Estimates for ideal, clean interfaces

Q: What does surrogate r2SCAN+rVV10 give for D8m V5Si3(100)/tetragonal TaMoN(001)?
A: The work of separation (WoS) is 2.79 J m⁻².

Q: What does surrogate r2SCAN+rVV10 give for hexagonal TaB2(0001)/orthorhombic Na2PtO2(011) (remark: this method failed a lab check: work of separation)?
A: The work of separation (WoS) is 0.98 J m⁻².

Task: estimate the surrogate r2SCAN+rVV10 result for Pm-3m YMg(100) on I41/amd YSi2(001).
Answer: work of separation (WoS) 2.8 J m⁻²

Task: estimate the surrogate r2SCAN+rVV10 result for Tl(0001) on Ti-ended Ti5Si3(10−11) (Mn5Si3 structure) (remark: this method has passed no lab check, and failed one on pairs that react).
Answer: interfacial cleavage energy 1.8 J m⁻²

Q: What does surrogate r2SCAN+rVV10 give for tetragonal TaO2(100)/tetragonal Mo5Ge3(110)?
A: The work of separation (WoS) is 1.83 J m⁻².

Q: What does surrogate r2SCAN+rVV10 give for hexagonal Mg(10-10)/tetragonal FePt(101)?
A: The work of separation (WoS) is 2.73 J m⁻².

Q: What does surrogate r2SCAN+rVV10 give for tetragonal CoPt(101)/cubic CdS(110) (remark: this method failed a lab check: work of separation)?
A: The work of separation (WoS) is 1.3 J m⁻².

Task: estimate the surrogate r2SCAN+rVV10 result for orthorhombic ZrPtGe(001)/cubic Si(100) (remark: this method failed a lab check: work of separation).
Answer: work of separation (WoS) 3 J m⁻²